Learned estimates of DFT results for known or invented materials:

Task: estimate the ML-r2SCAN meta-GGA result for Lu8Ta3VN4 (P63/mmc, hexagonal).
Answer: interband part of Im ε(ω) at a photon energy of 1.25 eV 24

Task: estimate the ML-r2SCAN meta-GGA result for Ti8Zn2GeIrCl4 (I4/mmm, tetragonal).
Answer: interband part of Im ε(ω) at a photon energy of 1.25 eV 22

Q: What does ML-r2SCAN meta-GGA give for Mg4InSn5 (P4/mmm)?
A: The interband part of Im ε(ω) at a photon energy of 1.25 eV is 30.

Task: estimate the ML-r2SCAN meta-GGA result for V3Co3Si2 (R32).
Answer: interband part of Im ε(ω) at a photon energy of 1.25 eV 38

Task: estimate the ML-r2SCAN meta-GGA result for La3Ag8Al3 (C2/m).
Answer: interband part of Im ε(ω) at a photon energy of 1.25 eV 31

Q: What does ML-r2SCAN meta-GGA give for Mn18VPt4W (I4/mmm, tetragonal)?
A: The interband part of Im ε(ω) at a photon energy of 1.25 eV is 28.

Q: What does ML-r2SCAN meta-GGA give for BaNbNiGe2 (P2, monoclinic)?
A: The interband part of Im ε(ω) at a photon energy of 1.25 eV is 19.

Q: What does ML-r2SCAN meta-GGA give for Mg4IrN (C2/c, monoclinic)?
A: The interband part of Im ε(ω) at a photon energy of 1.25 eV is 15.

Task: estimate the ML-r2SCAN meta-GGA result for Sc2Mo7C9 (P-6m2).
Answer: interband part of Im ε(ω) at a photon energy of 1.25 eV 18

Task: estimate the ML-r2SCAN meta-GGA result for ordered Ti0.8Hf0.2Ga (R3, rhombohedral).
Answer: interband part of Im ε(ω) at a photon energy of 1.25 eV 26

Task: estimate the ML-r2SCAN meta-GGA result for Zr5W (P-6m2, hexagonal).
Answer: interband part of Im ε(ω) at a photon energy of 1.25 eV 34

Task: estimate the ML-r2SCAN meta-GGA result for CoIrTe6 (R-3, rhombohedral).
Answer: interband part of Im ε(ω) at a photon energy of 1.25 eV 35

Task: estimate the ML-r2SCAN meta-GGA result for La2ScAlIn4Si2 (P-4m2, tetragonal).
Answer: interband part of Im ε(ω) at a photon energy of 1.25 eV 33

Task: estimate the ML-r2SCAN meta-GGA result for Ba2N (R-3m, rhombohedral).
Answer: interband part of Im ε(ω) at a photon energy of 1.25 eV 2.5

Q: What does ML-r2SCAN meta-GGA give for Ta2Sc2Sn2N (I4/mmm, tetragonal)?
A: The interband part of Im ε(ω) at a photon energy of 1.25 eV is 23.

Q: What does ML-r2SCAN meta-GGA give for Nb3C2S (P63/mmc, hexagonal)?
A: The interband part of Im ε(ω) at a photon energy of 1.25 eV is 47.

Q: What does ML-r2SCAN meta-GGA give for Mg2Co2Rh3Au (Cmcm, orthorhombic)?
A: The interband part of Im ε(ω) at a photon energy of 1.25 eV is 37.

Q: What does ML-r2SCAN meta-GGA give for Ca12Cu2SnPt4O2 (Amm2)?
A: The interband part of Im ε(ω) at a photon energy of 1.25 eV is 19.

Task: estimate the ML-r2SCAN meta-GGA result for NiRu3Al2 (P6/mmm, hexagonal).
Answer: interband part of Im ε(ω) at a photon energy of 1.25 eV 41

Q: What does ML-r2SCAN meta-GGA give for Mg3Au4In7 (C2/m, monoclinic)?
A: The interband part of Im ε(ω) at a photon energy of 1.25 eV is 50.

Q: What does ML-r2SCAN+rVV10 give for In2SnLaTe4 (P2/m, monoclinic)?
A: The interband part of Im ε(ω) at a photon energy of 1.25 eV is 6.

Task: estimate the ML-r2SCAN meta-GGA result for LaCa3Al8 (R3m, rhombohedral).
Answer: interband part of Im ε(ω) at a photon energy of 1.25 eV 28

Task: estimate the ML-r2SCAN meta-GGA result for Ba3Sr2Zn3Ge4 (P-6m2, hexagonal).
Answer: interband part of Im ε(ω) at a photon energy of 1.25 eV 17

Task: estimate the ML-r2SCAN meta-GGA result for ZrTi3SiIr3Au (P21/m, monoclinic).
Answer: interband part of Im ε(ω) at a photon energy of 1.25 eV 29

Q: What does ML-r2SCAN meta-GGA give for MnGaSn4Ge2Pd12 (C2/m, monoclinic)?
A: The interband part of Im ε(ω) at a photon energy of 1.25 eV is 33.

Q: What does ML-r2SCAN meta-GGA give for CaNbGaAgAu4 (P4/mbm)?
A: The interband part of Im ε(ω) at a photon energy of 1.25 eV is 29.

Q: What does ML-r2SCAN meta-GGA give for Al4Zn18Pt2Au3 (P-31m, trigonal)?
A: The interband part of Im ε(ω) at a photon energy of 1.25 eV is 46.

Task: estimate the ML-r2SCAN+rVV10 result for Ba4ZnGa (P4/mmm, tetragonal).
Answer: interband part of Im ε(ω) at a photon energy of 1.25 eV 21

Q: What does ML-r2SCAN meta-GGA give for BaCaPdCu (Amm2, orthorhombic)?
A: The interband part of Im ε(ω) at a photon energy of 1.25 eV is 19.

Q: What does ML-r2SCAN meta-GGA give for BaIn2Al2 (I4/mmm)?
A: The interband part of Im ε(ω) at a photon energy of 1.25 eV is 24.

Task: estimate the ML-r2SCAN meta-GGA result for Hf4In2CP (P-3m1, trigonal).
Answer: interband part of Im ε(ω) at a photon energy of 1.25 eV 24

Q: What does ML-r2SCAN meta-GGA give for Ca6In2NF (Fm-3m)?
A: The interband part of Im ε(ω) at a photon energy of 1.25 eV is 1.5.